Task: estimate the ML-DFT-r2SCAN result for ZnCoMg (Pmm2).
Answer: formation energy per atom -0.01 eV atom⁻¹

Q: What does ML-r²SCAN with HSE06 band edges give for an oxygen antisite on the fluorine site (O_{F}) in KBiNb4O4F16 (Pnn2) (under the most favorable growth conditions for the defect) (remark: further charges may be stable)?
A: The energy of defect formation with the Fermi level at the gap centre is 1.34 eV.

Task: estimate the ML-DFT-r2SCAN result for an amorphous SiO2/HfO2 stack with an oxide layer whose cations are 75% promethium and 25% niobium (remark: a learned potential made the glass; this method failed a lab check; the HfO2 is largely crystalline).
Answer: threshold voltage shift ΔV_th -0.404 V

Task: estimate the ML-r²SCAN+rVV10 result for Zr9As25Se66 glass (remark: a learned potential made the glass).
Answer: elastic modulus (E) 17.1 GPa